# Values estimated by a neural network (not simulated directly)

[ML-r²SCAN] As6O11(011) surface (P-1): surface energy = 0.21 J/m²
[ML-r²SCAN+rVV10] amorphous Ti77Ga11Ta12 oxide (remark: a learned potential made the glass): formation energy = -3.15 eV/atom
[ML-r²SCAN+rVV10] cubic MgAg(100) deposited on tetragonal CuGaS2(101) (remark: this method failed a lab check): work of separation = 1.32 J/m²
[ML-r²SCAN and r²SCAN+rVV10] ordered WSe1.5S0.5 (P3m1): electronic permittivity = 11.7
[ML-HSE06] Sc3SbTe6(131) surface (Cmc21), from the bulk band edges: ionization potential = 5.20 eV
[ML-r²SCAN] Hg2CdZnS4(102) surface (I-42m), from the bulk band edges: ionization potential = 6.03 eV
[ML-r²SCAN] SiInAs4 (F222): predicted band gap = 0.43 eV
[ML-r²SCAN+rVV10] cubic BaMoO3(110) deposited on monoclinic Nb2O5(100) (remark: this method failed a lab check): work of separation = 1.65 J/m²